Machine-learning estimates for real and hypothetical materials

CdZn2Se3 (Fdd2); ML-r2SCAN meta-GGA; max. shear d coefficient 2.86 pC/N
Ho4HfNi (F-43m); ML-r2SCAN meta-GGA; intensity reflection coefficient at 450 nm 57.3 %
La2ZnSe4 (P21/m); ML-r2SCAN meta-GGA; mean atomic volume 26.8 Å3/atom
Zn3BN3 (P3); ML-r2SCAN meta-GGA; cohesive energy per atom 3.97 eV/atom